Estimated by a model fitted to DFT

* alpha-Al2O3 in R-3c, As on Al's site next to interstitial Cr: ML-estimated HSE06 (remark: shallow levels aren't counted) charge-state transition level (+/2+) referenced to the VBM 3.55 eV
* wurtzite beryllia, Cr interstitial defect adjacent to Y on the Be site (Cr_{i}–Y_{Be}): ML-estimated HSE06 (remark: shallow levels aren't counted) charge-state transition level (3-/2-) referenced to the VBM 9.27 eV